Estimated by a model fitted to DFT

compound, functional, remark, result
V2AlC (10-10) (P63/mmc)/SrMg (110) (Pm-3m), ML-r2SCAN+rVV10, -, work of interfacial separation 1.5 J/m^2
Cu3Al (100) (Pmmn)/NiGe (001) (Pnma), ML-r2SCAN+rVV10, -, work of interfacial separation 2.6 J/m^2
SrSnO3 (010) (Pnma)/ZrO2 (001) (P42/nmc), ML-r2SCAN+rVV10, -, work of interfacial separation 1.7 J/m^2
Ce (111) in contact with LiNbO3 (11−20), ML-r2SCAN+rVV10, this method failed a lab check: a work of adhesion's change between two substrates, work of separation (WoS) 2 J/m^2
CdSiAs2 (101) (I-42d)/PdSe2 (001) (Pbca), ML-r2SCAN+rVV10, -, work of interfacial separation 0.4 J/m^2
Cmc21 WP2(111) on I-42d AgAlS2(101), ML-r2SCAN+rVV10, this method failed a lab check: work of separation, work of interfacial separation 1.2 J/m^2
In (101) (I4/mmm)/RbSmS2 (10-14) (R-3m), ML-r2SCAN+rVV10, this method failed a lab check: work of separation, work of interfacial separation 0.6 J/m^2
Au (110) (Fm-3m)/Ba3SnO (100) (Pm-3m), ML-r2SCAN+rVV10, -, work of interfacial separation 1.9 J/m^2
Be (0001) (P63/mmc)/TaRu (111) (P4/mmm), ML-r2SCAN+rVV10, -, work of interfacial separation 5 J/m^2
CuAlS2 (110) (I-42d)/BaF2 (111) (Fm-3m), ML-r2SCAN+rVV10, -, work of interfacial separation 0.9 J/m^2
Ti2C (100) (Fd-3m)/IrGe4 (10-11) (P3121), ML-r2SCAN+rVV10, -, work of interfacial separation 2.8 J/m^2
Sc (0001) in contact with Ti-terminated Ti5Si3 (10−11), ML-r2SCAN+rVV10, "this method has passed no lab check, and failed one on pairs that react", work of separation (WoS) 3.2 J/m^2
TiAlN2 (001) (P4/mmm) [rock salt (100)]/ZrSi2 (010) (Cmcm), ML-r2SCAN+rVV10, -, work of interfacial separation 2.7 J/m^2
YNi2 (110) (Fd-3m)/ScSb (100) (Fm-3m), ML-r2SCAN+rVV10, -, work of interfacial separation 2.3 J/m^2
I4/m Ta4N5(001) on Fm-3m TbN(100), ML-r2SCAN+rVV10, this method failed a lab check: work of separation, work of interfacial separation 3.2 J/m^2
Im-3m Mo(110) on P21/c La2Si2O7(011), ML-r2SCAN+rVV10, this method failed a lab check: work of separation, work of interfacial separation 1 J/m^2
Im-3m Mo(110) on Pnma Ca2Si(001), ML-r2SCAN+rVV10, this method failed a lab check: work of separation, work of interfacial separation 2.3 J/m^2
Pm-3m ZrRu(110) on R3m NiS(10-11), ML-r2SCAN+rVV10, -, work of interfacial separation 3.1 J/m^2
V2B3 (010) (Cmcm)/Zr9S2 (001) (I41/amd), ML-r2SCAN+rVV10, -, work of interfacial separation 4.7 J/m^2
ZrW2 (110) (Fd-3m)/GaP (100) (F-43m), ML-r2SCAN+rVV10, this method failed a lab check: work of separation, work of interfacial separation 4.5 J/m^2
P4/mmm CoPt(101) on P63/mmc Os(0001), ML-r2SCAN+rVV10, -, work of interfacial separation 5.3 J/m^2
Cmcm NbB(010) on Fm-3m Au(111), ML-r2SCAN+rVV10, -, work of interfacial separation 3.6 J/m^2
TmMg (100) (Pm-3m)/Pt (111) (Fm-3m), ML-r2SCAN+rVV10, -, work of interfacial separation 5 J/m^2
W (110) (Im-3m)/Al (100) (Fm-3m), ML-r2SCAN+rVV10, -, work of interfacial separation 4.4 J/m^2